Estimates for ideal, clean interfaces

Formula  Functional  Remark  Work of separation [J/m²]
AlN (10-10) covered by Nb3Te (110)  ML-predicted r²SCAN+rVV10  this method failed a lab check: work of separation  2.73
Fe (110) covered by NdSe (100)  ML-predicted r²SCAN+rVV10  -  2.17
Hf (10-10) covered by PtTe (0001)  ML-predicted r²SCAN+rVV10  -  2.27
Na (110) covered by YB6 (111)  ML-predicted r²SCAN+rVV10  -  0.84
Ni3Sn4 (001) covered by Ti8C5 (01-12)  ML-predicted r²SCAN+rVV10  -  2.34
InTaO4 (110) covered by body-centered cubic W (110)  ML-predicted r²SCAN+rVV10  this method failed a lab check: work of separation  1.93
ScB12 (111) covered by NbRh3 (111)  ML-predicted r²SCAN+rVV10  -  5.74
Fm-3m Ag(111) on C2221 Y3TaO7(100)  ML-predicted r²SCAN+rVV10  this method failed a lab check: work of separation  0.66
YNi2 (100) covered by ScSe (100)  ML-predicted r²SCAN+rVV10  -  1.88
Cr (111) covered by Bi2Ru2O7 (111)  ML-predicted r²SCAN+rVV10  -  3.66
cubic ZnS (100) covered by WSi2 (110)  ML-predicted r²SCAN+rVV10  this method failed a lab check: work of separation  1.28
Pm-3m HoRh(110) on F-43m ZnS(110)  ML-predicted r²SCAN+rVV10  this method failed a lab check: work of separation  1.7
CuPd (110)/ReB2 (11−20) stack  ML-predicted r²SCAN+rVV10  this method has passed no lab check, and failed one on pairs that react  4.3
CsICl2 (11-20) covered by Al (100)  ML-predicted r²SCAN+rVV10  this method failed a lab check: work of separation  0.46
P-6m2 ZrTe(10-10) on P-4m2 Ga2AsP(001) [zincblende (100)]  ML-predicted r²SCAN+rVV10  this method failed a lab check: work of separation  0.64
Cu2SnTe3 (010) covered by WN (10-10)  ML-predicted r²SCAN+rVV10  -  0.69
Pt (111) covered by TiAl (001)  ML-predicted r²SCAN+rVV10  -  6.29
Ti (0001)/InTaO4 (010) stack  ML-predicted r²SCAN+rVV10  this method failed a lab check: a work of adhesion's change between two substrates  3.83
NiGe (001) covered by Ir2Si (001)  ML-predicted r²SCAN+rVV10  -  3.32
Mg2NF (001) covered by Ag (100)  ML-predicted r²SCAN+rVV10  this method failed a lab check: work of separation  1.22
P63/mmc Be(0001) on P63/mmc Tm(10-10)  ML-predicted r²SCAN+rVV10  -  2.91
Pm (0001) covered by Ir (111)  ML-predicted r²SCAN+rVV10  -  4.42
Ru (0001) covered by Pa (101)  ML-predicted r²SCAN+rVV10  -  5.72
R-3m RbLuO2(0001) on P-3m1 MgAl2C2(0001)  ML-predicted r²SCAN+rVV10  -  0.21